{"formula": "ilmenite-type calcium metastannate", "case": "interstitial O (O_i), in the growth limit that most favours this defect", "xc": "ML-r2SCAN with HSE06 band edges", "remark": "further charges may be stable", "formation energy with Fermi level in mid gap [eV]": 2.58}
{"formula": "K (110)/C (110) (diamond type)", "xc": "ML-r2SCAN+rVV10 with HSE06 band edges", "electron barrier [eV]": 3.64}
{"formula": "Ta7Sb2O", "sg": "I4/mmm", "case": "(114) surface", "xc": "ML-DFT (r2SCAN)", "surface energy [J/m²]": 1.40}
{"formula": "Ir(001) on Sr2TiO4(001) (K2NiF4 structure)", "xc": "ML-r2SCAN+rVV10", "remark": "this method failed a lab check", "work of separation [J/m²]": 1.46}